Learned estimates of DFT results:

RbFeInCl6 (space group C2, monoclinic) by ML-r2SCAN+U+rVV10 => average electron effective mass 10.2 m_0